Neural-network predictions for materials that may not exist:

AlCsTe2 (I-42d) by ML-r2SCAN => electronic dielectric permittivity εel (r2SCAN meta-GGA) 5.02
C6H6N4O2 (P-1) by ML-r2SCAN+rVV10 and HSE06 => clamped-ion dielectric permittivity ε(∞) 3.06
Y3WO7 (C2221) by ML-r2SCAN+U and HSE06 => clamped-ion dielectric permittivity ε(∞) 4.30
FeNaO8Se2 (C2/m) by ML-r2SCAN+U and HSE06 => clamped-ion dielectric permittivity ε(∞) 3.08
MgPTe3 (R-3) by ML-r2SCAN => clamped-ion dielectric permittivity ε(∞) 8.5
ordered Mg0.75Cd0.25Se (Pmn21) by ML-r2SCAN => electronic dielectric permittivity εel (r2SCAN meta-GGA) 4.63
Cr2Pt2S7 (R-3m) by ML-HSE06, on the structure from r2SCAN+D4 => ion-clamped dielectric constant from the HSE06 hybrid functional 10.7
F6SrTi (Fm-3m) by ML-HSE06 => clamped-ion dielectric permittivity ε(∞) 1.91
Al2CaO6Th (Pmn21) by ML-HSE06 => clamped-ion dielectric permittivity ε(∞) 3.82
LaP3Zn3 (P63/mmc) by ML-r2SCANh => clamped-ion dielectric permittivity ε(∞) 11.1
Mo3O14V2 (Cm) by ML-r2SCAN => electronic dielectric permittivity εel (r2SCAN meta-GGA) 5.38
Sn(SeO4)2·2H2O (P21/c) by ML-HSE06 => clamped-ion dielectric permittivity ε(∞) 2.69
BaS7 (C2) by ML-HSE06, on the structure from r2SCAN+rVV10 => ion-clamped dielectric constant from the HSE06 hybrid functional 4.88
La2Mg17O20 (P-4m2) by ML-HSE06 => clamped-ion dielectric permittivity ε(∞) 3.20
Bi4Ge3O12 (P31) by ML-r2SCAN => clamped-ion dielectric permittivity ε(∞) 4.43
SrBaTi2N4 (R32) by ML-HSE06 => clamped-ion dielectric permittivity ε(∞) 6.29